Machine-learning estimates, not calculations

ML-predicted r2SCAN+rVV10 gives tetragonal Sm2O2Te(101) with a M'-GdTaO4(010) overlayer an interfacial work of separation of 0.93 J/m^2.

ML-predicted r2SCAN+rVV10 predicts that hexagonal BaAg5(11-21) with a cubic PdCu3(100) overlayer has an interfacial work of separation of 2.44 J/m^2.